# Values estimated by a neural network for possibly hypothetical materials (not calculations)

## PaTlAg6S6 (space group Immm)
ML-DFT-r2SCAN results
electronic permittivity by r2SCAN: 8

## Hf3Ag12S8O4 (space group P-1)
ML-DFT-HSE06 results
electronic permittivity: 7.0